Surrogate-model predictions

wurtzite GaN [P63mc], complex of Al replacing a Ga atom and a Na interstitial; estimated HSE06; binding energy (positive if they attract) (Al_Ga(0) + Na_i(+1) → Al_Ga–Na_i(+1)) 0 eV
alpha-quartz SiO2 [P3221], nearest-neighbor pair of an extra, interstitial Fe atom and a F atom at an interstitial site; estimated HSE06; neutral complex dissociation energy 3.91 eV
c-Si, Be_Si-Si_i pair; ML-estimated HSE06; binding energy (positive if they attract) (Fermi level at the valence band's top) 3.23 eV
monoclinic ZrO2, F replacing an O atom paired with a C_i interstitial; ML-estimated HSE06; fixed-charge binding energy for F_O(+1) + C_i(-2) → F_O–C_i(-1) 0.79 eV
wurtzite ZnO, Sn on Zn's site next to interstitial Zn; surrogate HSE06; binding energy for E_F pinned at the valence band's top -1.9 eV
β-Ga2O3, substitutional Zn on the Ga sublattice next to interstitial Ni; surrogate HSE06; binding energy (positive if they attract) (between neutral defects) 3.13 eV
m-HfO2, C_i-Fe_i pair; ML-predicted HSE06; association energy for C_i(+4) + Fe_i(+1) → C_i–Fe_i(+5) -0.72 eV
cuprite Cu2O, nearest-neighbor pair of a vacant O site and a La atom occupying a Cu site; ML-predicted HSE06; binding energy (positive if they attract) (La_Cu(+2) + v_O(0) → La_Cu–v_O(+2)) 0.48 eV
alpha-Al2O3 [R-3c], N_O substitution beside Be on the Al site; ML-HSE06; charge-conserving binding energy for Be_Al(-1) + N_O(+1) → Be_Al–N_O(0) 1.17 eV
4H-SiC, Be_Si-In_Si complex; ML-HSE06; fixed-charge binding energy (q = -3) -0.84 eV
cubic diamond (C), complex formed by a vanadium interstitial and substitutional Mg; ML-predicted HSE06 hybrid DFT; pairing energy ($\mathrm{Mg_{C}}^{0}$ + $\mathrm{vanadium_{i}}^{+2}$ → ($\mathrm{Mg_{C}}$-$\mathrm{vanadium_{i}}$)$^{+2}$, > 0 is attractive) 3.91 eV
rhombohedral LaAlO3 [R-3c], Mg on the Al sublattice as a nearest neighbour of Ta on the La sublattice; ML-predicted HSE06; binding energy (positive if they attract) (Fermi level at the valence band's top) 0.16 eV
zinc-blende InP, N on the P sublattice in the first coordination shell of the Ba-on-In substitution; ML-predicted HSE06; binding energy (attraction positive) for Ba_In(0) + N_P(0) → Ba_In–N_P(0) 0.76 eV
bixbyite In2O3 [Ia-3], nearest-neighbor pair of an extra, interstitial Ni atom and I at an O site; ML-HSE06; defect-pair binding energy for I_O(+1) + Ni_i(+1) → I_O–Ni_i(+2) -0.28 eV
hafnon, HfSiO4, Ni at a site normally held by Hf next to the Si interstitial; estimated HSE06; binding energy associated with Ni_Hf(-1) + Si_i(+4) → Ni_Hf–Si_i(+3) 3.46 eV
rutile GeO2, interstitial O beside Ga replacing a Ge atom; estimated HSE06; binding energy in the neutral charge state 1.41 eV
w-AlN, nearest-neighbour pair of Hf occupying one Al site and an interstitial Co atom; estimated HSE06; fixed-charge binding energy (q = +1) 0.62 eV
cubic BN, silicon at a boron site beside carbon at a boron site; ML-predicted HSE06; binding energy (Fermi level at the conduction band's bottom) 1.31 eV
zinc-blende AlAs, F on the As sublattice in the first coordination shell of an interstitial Cr atom; ML-HSE06; Fermi-level-dependent binding energy at the conduction band's bottom 1.36 eV